Machine-learning estimates, not calculations

{"formula": "bixbyite In2O3", "sg": "Ia-3, cubic", "case": "complex formed by gallium at the indium position and the vanadium interstitial", "xc": "ML-predicted HSE06", "association energy for neutral pair from neutral constituents (positive = bound) [eV]": 0.49}
{"formula": "monoclinic HfO2", "sg": "P2_1/c, monoclinic", "case": "complex formed by iron at the hafnium position and an oxygen monovacancy", "xc": "ML-HSE06", "association energy for EF at the CBM (positive = bound) [eV]": 0.28}
{"formula": "cubic BAs", "case": "complex formed by phosphorus at the boron position and the manganese interstitial", "xc": "ML-estimated HSE06", "association energy for EF at midgap (positive = bound) [eV]": 0.29}
{"formula": "cubic Sc2O3", "sg": "Ia-3", "case": "Ag on Sc's site next to Hf on Sc's site", "xc": "ML-HSE06", "association energy for Ag_{Sc}²⁻ + Hf_{Sc}⁻ -> (Ag_{Sc}–Hf_{Sc})³⁻ (positive = bound) [eV]": -0.08}
{"formula": "CuAu-type GaInAs2", "case": "complex formed by lanthanum at the gallium position and magnesium at the indium position, an ordered alloy", "xc": "ML-estimated HSE06", "association energy for La_{Ga}⁰ + Mg_{In}⁻ -> (La_{Ga}–Mg_{In})⁻ (positive = bound) [eV]": 0.04}
{"formula": "C", "sg": "Fd-3m", "case": "Nb on C's site next to O on C's site", "xc": "surrogate HSE06", "association energy for Nb_{C}⁰ + O_{C}⁰ -> (Nb_{C}–O_{C})⁰ (positive = bound) [eV]": 4.86}
{"formula": "cuprite Cu2O", "case": "complex formed by chlorine at the oxygen position and the fluorine interstitial", "xc": "ML-estimated HSE06", "association energy for Cl_{O}⁺ + F_{i}⁻ -> (Cl_{O}–F_{i})⁰ (positive = bound) [eV]": 1.07}
{"formula": "α-Al2O3", "sg": "R-3c, rhombohedral", "case": "complex formed by arsenic at the oxygen position and gallium at the oxygen position", "xc": "ML-HSE06", "association energy for As_{O}⁰ + Ga_{O}⁺ -> (As_{O}–Ga_{O})⁺ (positive = bound) [eV]": 2.65}
{"formula": "h-BN", "sg": "P6_3/mmc, hexagonal", "case": "complex formed by tin at the boron position and strontium at the boron position", "xc": "ML-HSE06", "association energy for Sn_{B}⁺ + Sr_{B}⁻ -> (Sn_{B}–Sr_{B})⁰ (positive = bound) [eV]": 1.49}
{"formula": "zinc-blende SiGe", "sg": "F-43m, cubic", "case": "complex formed by zinc at the germanium position and a germanium monovacancy, an ordered alloy", "xc": "surrogate HSE06", "association energy for EF at the CBM (positive = bound) [eV]": -0.28}
{"formula": "wurtzite GaN", "sg": "P63mc", "case": "Ni on Ga's site next to Sc on Ga's site", "xc": "ML-predicted HSE06", "association energy for EF at midgap (positive = bound) [eV]": 0}
{"formula": "HfSiO4", "sg": "I41/amd", "case": "Ta on Hf's site next to a vacancy of Hf", "xc": "estimated HSE06", "association energy for EF at the CBM (positive = bound) [eV]": -2.61}